# Values estimated by a neural network for real and hypothetical materials (not simulated directly)

Task: estimate the ML-r2SCAN result for the interchange of one Cu atom and one Y atom in YCuOSe (No. 129) (charge: 0).
Answer: close anti-site pair energy 5.32 eV

Q: What does ML-r2SCAN give for the interchange of one B atom and one Fe atom in ScV₂Fe₆B₁₂ (No. 62) (charge: 0)?
A: The close anti-site pair energy is 3.42 eV.

Task: estimate the ML-r2SCAN+rVV10 result for the interchange of one Sr atom and one Li atom in Li₃Sr₂US₆ (No. 12) (charge: 0).
Answer: close anti-site pair energy 0.41 eV

Q: What does ML-r2SCAN give for the interchange of one Au atom and one Sn atom in Ba₃Sn₂Bi₂SbAu₅ (No. 119) (charge: 0)?
A: The close anti-site pair energy is 0.46 eV.